Estimated by a model fitted to DFT

{"formula": "sinoite (Si2N2O)", "case": "S-on-N substitution neighboring Si on the O site", "xc": "ML-predicted hybrid DFT (HSE06)", "remark": "shallow levels aren't counted", "(0/-) charge transition level above the VBM [eV]": 3.34}
{"formula": "cubic Y2O3", "sg": "Ia-3", "case": "Si on O's site next to W on Y's site", "xc": "ML-estimated hybrid DFT (HSE06)", "remark": "shallow levels aren't counted", "(-/2-) charge transition level above the VBM [eV]": 5.06}
{"formula": "wurtzite ZnO", "sg": "P63mc, #186", "case": "Mg-on-Zn substitution neighboring a N-on-O substitution", "xc": "ML-estimated hybrid DFT (HSE06)", "remark": "shallow levels aren't counted", "(3+/0) charge transition level above the VBM [eV]": 0.45}
{"formula": "β-Ga2O3", "sg": "C2/m, #12", "case": "La-on-Ga substitution neighboring a N-on-O substitution", "xc": "estimated hybrid DFT (HSE06)", "remark": "shallow levels aren't counted", "(4+/3+) charge transition level above the VBM [eV]": 0.83}